formula; symmetry; system; theory; remark; result
film of ErPt₃ on Si(110), with Zr segregated at the interface; -; -; ML-r2SCAN with HSE06 band edges; "this method failed a lab check; 4f levels left out"; Schottky barrier height for electrons 0.61 eV
film of Ni₂In₃ on Si(110); -; -; ML-r2SCAN with HSE06 band edges; this method failed a lab check; Schottky barrier height for electrons 0.56 eV
tetragonal Hf₃O; P4₂/mnm; (113) facet; ML-DFT (r2SCAN); -; specific surface energy 2.07 J m⁻²
monoclinic Cs₂CaP₂S₆; P2₁/c; -; ML-r2SCAN+rVV10; -; E_form -1.24 eV atom⁻¹
rhombohedral Ag₃HgTeI₃; R3m; -; ML-DFT (r2SCAN); -; bulk modulus B 25.6 GPa
orthorhombic ScHfSi; Fmmm; -; ML-DFT (r2SCAN); -; E_form -0.66 eV atom⁻¹
monoclinic NaCl·2H₂O; P2₁/c; (010) facet, from the bulk band edges; ML-hybrid DFT (HSE06); -; VBM depth below vacuum 7.77 eV
tetragonal Ba₆Mg₂In₇Ir₆; P4̄m2; -; ML-DFT (r2SCAN); -; bulk modulus B 52 GPa
amorphous Co₄₇Al₂₃Ta₂₃Cr₇ alloy; -; -; ML-DFT (r2SCAN); "a learned potential made the glass; the modulus is about 15% above a fully relaxed glass's"; elastic modulus (E) 161 GPa
Pt3Sr4; I4/mmm; (110) surface; ML-DFT (r2SCAN); -; specific surface energy 0.58 J m⁻²
a-Te₇₃As₁₉S₈; -; -; ML-r2SCAN+rVV10; a learned potential made the glass; elastic modulus (E) 18.8 GPa
1L α-In₂Se₃ (octahedral In down) in contact with Cu(100); -; -; ML-r2SCAN+rVV10; -; Wad (unrelaxed) 1.58 J m⁻²